Estimates from a network trained on simulations for known or invented materials (not calculations):

[ML-r²SCAN] Ca2Si (space group Pnma), neutral Ca vacancy, Ca-rich: E_form = 2.37 eV
[ML-r²SCAN+rVV10] monoclinic Ni3TeO4F4 (space group P2/m): formation enthalpy = -1.66 eV per atom
[ML-r²SCAN, quasi-harmonic to first order] YPtAgAu (space group F-43m): mean linear thermal expansion coefficient at 300 K from r2SCAN = 16.7 ppm/°C
[ML-r²SCAN+rVV10 with HSE06 band edges] In(001) (I4/mmm) on a LuNbO4(110) (C2/c) substrate (remark: this method failed a lab check): n-type Schottky barrier height = 1.58 eV
[ML-r²SCAN] orthorhombic AlRh6Ta (space group Immm): formation enthalpy = -0.55 eV per atom
[ML-r²SCAN] a-Hf0.47Nb0.25Mg0.2Ti0.08Ox (remark: a learned potential made the glass): static k value = 19.5
[ML-r²SCAN+rVV10] monoclinic NbLiRb2S4 (space group Cm): shear modulus G = 8.6 GPa
[ML-BEEF-vdW, on RPBE's structures] trigonal NbSrSbO6 (10-11) (space group P-31c): energy of adsorption Ead of carbon at the BEEF-vdW level = 4.19 eV